Crystal	Functional	Remark	Schottky barrier height for electrons [eV]
1L PdSe2 on a Pt(100) electrode	ML-r2SCAN+rVV10 with HSE06 band edges	this method failed a lab check	1.0